{"compound": "OTi12Zr6", "space_group": "R-3m", "method": "ML-r2SCAN", "bulk modulus B_0 [GPa]": 108}
{"compound": "HgPrZn", "space_group": "P63/mmc", "method": "ML-r2SCAN", "bulk modulus B_0 [GPa]": 64}